Properties predicted by machine learning for known or invented materials.

With ML-r2SCAN+rVV10, we obtain for glassy Te0.52Ba0.33Bi0.15Ox (remark: a learned potential made the glass) a density of 5.73 g/cm³. Calculations on glassy silicon aluminum oxynitride (Si0.77Al0.23O0.614N0.848) with ML-r2SCAN+rVV10 (remark: a learned potential made the glass) yield a density of 2.90 g/cm³. With ML-r2SCAN+rVV10, we obtain for glassy Hf0.6La0.35Y0.05Ox (remark: a learned potential made the glass) a density of 8.00 g/cm³. With ML-r2SCAN+rVV10, we obtain for glassy Bi0.58Te0.26Nb0.16Ox (remark: a learned potential made the glass) a density of 7.14 g/cm³. Calculations on glassy P–Te–Se–S (52 at.% P, 20 at.% Te, 8 at.% Se and 20 at.% S) with ML-r2SCAN+rVV10 (remark: a learned potential made the glass) yield a density of 3.50 g/cm³. With ML-r²SCAN, we obtain for melt-quenched amorphous Nb–Cu (57 at.% Nb and 43 at.% Cu) (remark: a learned potential made the glass) a density of 8.53 g/cm³. Calculations on amorphous Si52Sr19La16Ba13 oxide with ML-r2SCAN+rVV10 (remark: a learned potential made the glass) yield a density of 4.07 g/cm³. With ML-r2SCAN+rVV10, we obtain for amorphous Se68Ge28Zr4 oxide (remark: a learned potential made the glass) a density of 4.16 g/cm³. With ML-r2SCAN+rVV10, we obtain for glassy Ge–Si–Se–S (16 at.% Ge, 8 at.% Si, 72 at.% Se and 4 at.% S) (remark: a learned potential made the glass) a density of 3.86 g/cm³. With ML-r2SCAN+rVV10, we obtain for amorphous In50Sn31Ni19 oxide (remark: a learned potential made the glass) a density of 6.66 g/cm³. With ML-r2SCAN+rVV10, we obtain for glassy yttrium bismuth aluminum oxynitride (Y0.35Bi0.33Al0.32O1.018N0.321) (remark: a learned potential made the glass) a density of 5.92 g/cm³. Calculations on glassy P–S (56 at.% P and 44 at.% S) with ML-r2SCAN+rVV10 (remark: a learned potential made the glass) yield a density of 2.38 g/cm³. Calculations on glassy Zr0.6Al0.24Si0.1Ta0.06Ox with ML-r2SCAN+rVV10 (remark: a learned potential made the glass) yield a density of 4.94 g/cm³. Calculations on glassy Ge–As–Se (43 at.% Ge, 22 at.% As and 35 at.% Se) with ML-r2SCAN+rVV10 (remark: a learned potential made the glass) yield a density of 4.82 g/cm³. Calculations on glassy Si0.74La0.23Zn0.03Ox with ML-r2SCAN+rVV10 (remark: a learned potential made the glass) yield a density of 3.42 g/cm³. With ML-r2SCAN+rVV10, we obtain for glassy Ge–As–Te–Se (46 at.% Ge, 11 at.% As, 14 at.% Te and 29 at.% Se) (remark: a learned potential made the glass) a density of 4.99 g/cm³.